Calculated results with some random noise added

Compound & Case & Method & Transition level ε(−/2−) measured from the VBM [eV] \\
\hline
β-Si$_{3}$N$_{4}$ & complex formed by a nitrogen vacancy defect and an aluminum substitutional on silicon (Vac$_{N}$–Al$_{Si}$) & approximate HSE06 & 3.77 \\